Rough figures, taken from calculations and perturbed at random

YOF [R-3m], Mn interstitial [+3], rhombohedral, unpaired electrons: 4 | approximate r2SCAN (remark: r2SCAN's barrier changed by +0.32 eV from the smaller supercell to the larger, so it may not be converged in the cell's size; In r2SCAN a form with the displaced host atom further from the guest, or the host further rearranged, lies up to 0.4 eV below the lowest compact form; In r2SCAN the search met a form with two or more host atoms on other elements' sites, 2.9 eV under the path's top; The r2SCAN search in 96 sites also met a path whose top is at only about 2.0 eV; The lowest form's or the saddle's largest moves, in the smaller cell and then in HSE06, add up to over 0.8 Å, so HSE06's value is less sure) | energy barrier for diffusion (excluding formation) (within the (0 0 1) plane) 2.81 eV